Estimated by a model fitted to DFT

[ML-estimated DFT-HSE06] 4H-carborundum in P63mc, #186, calcium on the carbon site paired with oxygen in an interstitial position (remark: shallow levels aren't counted): (+/0) charge transition level above the VBM = 1.23 eV